Estimates, from a fitted model

# ML-estimated bulk modulus B [GPa]; ML-estimated heat of formation [eV/atom]; ML-estimated melting point [K]; ML-estimated Young's modulus [GPa]; ML-estimated hardness [HV]
V₂SnC₀.₁P₀.₉ 140 -0.54 1600 155 450
SrAl0.8Ga0.2SbO 58 -1.82 1500 80 467
tetragonal BNi₃Y [No. 99] 150 -0.50 1600 189 756
Eu₄As₂Se 46 -1.65 1800 69 269
Fe2RuO4 190 -1.43 1500 160 885
Zr₁.₁₇Ta₀.₈₃P₃.₀₃O₀.₁₂ 150 -1.10 1900 199 833
Rb2MnH2Cl5O 15 -1.62 580 17.8 123
orthorhombic LaDySe₃ [No. 62] 67 -2.18 1800 76 236